# Predictions of a model fitted to DFT for real and hypothetical materials (not first-principles results)

trigonal Hf₁₀Zn₇ [P-31m, No. 162] was studied in ML-r2SCAN, where its formation energy equals -0.17 eV/atom.
Within ML-r2SCAN, cubic WZn₄Ru [F-43m, No. 216] is found to have a formation energy of 0.09 eV/atom.
Zn8Hg3NbTe12 [P1] was studied in ML-r2SCAN+rVV10, where its formation energy equals -0.35 eV/atom.
Sn4I7Br [P3m1] was studied in ML-r2SCAN+rVV10, where its formation energy equals -0.55 eV/atom.